* Lu₂Te [Immm, #71]: ML-DFT-r2SCAN bulk modulus 60 GPa